Within ML-r2SCAN+rVV10, the RhS₂ homobilayer (remark: this method failed a lab check) is found to have a W_sep of 0.611 J/m^2.
Within ML-r2SCAN+rVV10, the ZrGeTe₄ homobilayer (remark: this method failed a lab check) is found to have a W_sep of 0.347 J/m^2.
Within ML-r2SCAN+rVV10, the CoTe homobilayer (remark: this method failed a lab check) is found to have a W_sep of 0.368 J/m^2.
bilayer Hf5P2Te4 was studied in ML-r2SCAN+rVV10 (remark: this method failed a lab check), where its W_sep equals 0.379 J/m^2.
the ZrTiS₄ homobilayer was studied in ML-r2SCAN+rVV10 (remark: this method failed a lab check), where its W_sep equals 0.296 J/m^2.
the Ta₂MoS₆ homobilayer was studied in ML-r2SCAN+rVV10 (remark: this method failed a lab check), where its W_sep equals 0.368 J/m^2.
the SnCPAs₃O₃ homobilayer was studied in ML-r2SCAN+rVV10 (remark: this method failed a lab check), where its W_sep equals 0.273 J/m^2.
Within ML-r2SCAN+rVV10, the NbMoS₄ homobilayer (remark: this method failed a lab check) is found to have a W_sep of 0.379 J/m^2.